Surrogate-model predictions for known or invented materials (not calculations)

Calculations on AlMgCsF$_6$ (Pnma) (temp. 300 K) with ML-r2SCAN meta-GGA yield an isotopically pure lattice thermal conductivity of 1.93 W/(m K). With ML-r2SCAN meta-GGA, we obtain for HgAg$_2$SiTe$_2$S$_2$ (Fmm2) (temperature: 300) a mean lattice thermal conductivity with one isotope of each element at 300 K by the Boltzmann equation in r2SCAN of 0.35 W/(m K). With ML-r2SCAN meta-GGA, we obtain for GaZr$_7$CeNaO$_{18}$ (Pmc2$_1$) a mean lattice thermal conductivity with one isotope of each element at 300 K by the Boltzmann equation in r2SCAN of 2.30 W/(m K). With ML-r²SCAN+rVV10, we obtain for RaBr2 (P-62m) (at 300 K) an isotopically pure lattice thermal conductivity of 0.63 W/(m K). Calculations on Al$_2$S$_2$ICl (P-1) (temp. 300 K) with ML-r²SCAN+rVV10 yield an isotopically pure lattice thermal conductivity of 2.17 W/(m K). With ML-r²SCAN+rVV10, we obtain for MoW$_7$Te$_{16}$ (P-6m2) a mean lattice thermal conductivity with one isotope of each element at 300 K by the Boltzmann equation in r2SCAN of 17.1 W/(m K). With ML-r2SCAN meta-GGA, we obtain for Pt$_2$CdNa$_2$O$_6$ (C2/m) (temp. 300 K) an isotopically pure lattice thermal conductivity of 8.3 W/(m K). Calculations on MoCrAl$_2$O$_6$ (P-3m1) (temp. 300 K) with ML-r2SCAN meta-GGA yield an isotopically pure lattice thermal conductivity of 41 W/(m K). Calculations on RhTiLaBaO$_6$ (P31m) (temp. 300 K) with ML-r2SCAN meta-GGA yield an isotopically pure lattice thermal conductivity of 3.4 W/(m K). With ML-r2SCAN meta-GGA, we obtain for Al$_2$SiO$_5$ (Pmmn) (temperature: 300) a mean lattice thermal conductivity with one isotope of each element at 300 K by the Boltzmann equation in r2SCAN of 18.9 W/(m K). With ML-r2SCAN meta-GGA, we obtain for MoAl$_6$Lu$_{17}$O$_{36}$ (P1) a mean lattice thermal conductivity with one isotope of each element at 300 K by the Boltzmann equation in r2SCAN of 9.1 W/(m K). With ML-r2SCAN meta-GGA, we obtain for triclinic K4Rb2CaCdTeP4 (P-1) (at 300 K) an isotopically pure lattice thermal conductivity of 0.62 W/(m K). With ML-r²SCAN+U, we obtain for Co$_6$OF$_{11}$ (P-31m) (temp. 300 K) an isotopically pure lattice thermal conductivity of 6.1 W/(m K). Calculations on AgGaZn$_{11}$Mg$_3$S$_{16}$ (Pmn2$_1$) (temp. 300 K) with ML-r2SCAN meta-GGA yield an isotopically pure lattice thermal conductivity of 5.5 W/(m K). With ML-r2SCAN meta-GGA, we obtain for GGG (Ga$_5$Gd$_3$O$_{12}$) (temp. 300 K) an isotopically pure lattice thermal conductivity of 7.4 W/(m K). Calculations on AgSb$_2$O$_6$ (C2/m) with ML-r2SCAN meta-GGA yield a mean lattice thermal conductivity with one isotope of each element at 300 K by the Boltzmann equation in r2SCAN of 9.0 W/(m K). With ML-r²SCAN+rVV10, we obtain for CdMg$_3$Sb$_4$ (P2$_1$) (temp. 300 K) an isotopically pure lattice thermal conductivity of 1.74 W/(m K). Calculations on Cs$_2$Po$_7$Bi$_8$Se$_7$ (Pbcm) (temperature: 300) with ML-r2SCAN meta-GGA yield a mean lattice thermal conductivity with one isotope of each element at 300 K by the Boltzmann equation in r2SCAN of 0.43 W/(m K). Calculations on Au$_2$Rb$_6$ICl$_3$ (C2/m) (temp. 300 K) with ML-r²SCAN+rVV10 yield an isotopically pure lattice thermal conductivity of 0.57 W/(m K). Calculations on W$_4$Mg$_4$La$_5$NaO$_{24}$ (Cm) (temp. 300 K) with ML-r2SCAN meta-GGA yield an isotopically pure lattice thermal conductivity of 2.22 W/(m K). Calculations on SnMg$_7$Cu$_2$Te$_{10}$ (P-42$_1$m) (temperature: 300) with ML-r2SCAN meta-GGA yield a mean lattice thermal conductivity with one isotope of each element at 300 K by the Boltzmann equation in r2SCAN of 4.1 W/(m K). Calculations on MnLi$_2$N$_2$ (P-3m1) (temp. 300 K) with ML-r2SCAN meta-GGA yield an isotopically pure lattice thermal conductivity of 21.2 W/(m K). Calculations on RaTa$_2$S$_{11}$As$_2$ (R-3c) with ML-r2SCAN meta-GGA yield a mean lattice thermal conductivity with one isotope of each element at 300 K by the Boltzmann equation in r2SCAN of 0.58 W/(m K). Calculations on In$_3$TaY$_3$O$_{11}$ (P1) with ML-r²SCAN+rVV10 yield a mean lattice thermal conductivity with one isotope of each element at 300 K by the Boltzmann equation in r2SCAN of 2.97 W/(m K).